Estimates from a network trained on simulations for possibly hypothetical materials:

[ML-r2SCAN with HSE06 band edges] Ca₄Ta₂O₉ (P2₁/c), La substitutional on Ca (La_Ca) (remark: further charges may be stable): donor level (+/0) above E_v = 5.10 eV
[ML-r2SCAN+rVV10 with HSE06 band edges] Al₈SiSb₆Te (F-43m), Co substitutional on Al (Co_Al) (remark: further charges may be stable): donor level (+/0) above E_v = 0.14 eV
[ML-HSE06] ZnGa₂GeN₄ (Pmc2₁), Sb substitutional on Ge (Sb_Ge) (remark: further charges may be stable): donor level (+/0) above E_v = 2.90 eV
[ML-HSE06] Sr₃Mg₂Zn₄O₉ (P-3m1), O vacancy defect (v_O) (remark: further charges may be stable): donor level (+/0) above E_v = 2.49 eV
[ML-HSE06] RbKS (Pnma), Ba substitutional on K (Ba_K) (remark: further charges may be stable): donor level (+/0) above E_v = 3.38 eV
[ML-r2SCAN+rVV10 with HSE06 band edges] Li2Zn3S4 (P-42m), interstitial Zn (remark: further charges may be stable): donor level (+/0) above E_v = 2.63 eV
[ML-r2SCAN+rVV10 with HSE06 band edges] PtSO₃ (C2/m), Cl substitutional on O (Cl_O) (remark: further charges may be stable): donor level (+/0) above E_v = 0.94 eV
[ML-DD-RSH-CAM] chalcopyrite-type CuPN₂, N vacancy defect (v_N) (remark: further charges may be stable): donor level (+/0) above E_v = 1.27 eV
[ML-r2SCAN with HSE06 band edges] Ge₃N₄ (P6₃/m), P substitutional on N (P_N) (remark: further charges may be stable): donor level (+/0) above E_v = 0.97 eV
[ML-r2SCAN+rVV10 with HSE06 band edges] Rb₂NaAgO₂ (Cm), C substitutional on O (C_O) (remark: further charges may be stable): donor level (+/0) above E_v = 1.61 eV
[ML-HSE06] columbite-type ZnV₂O₆, Mo substitutional on vanadium (Mo_V) (remark: further charges may be stable): donor level (+/0) above E_v = 2.46 eV
[ML-HSE06] HfV₂O₇ (Pa-3), Cl substitutional on O (Cl_O) (remark: further charges may be stable): donor level (+/0) above E_v = 2.92 eV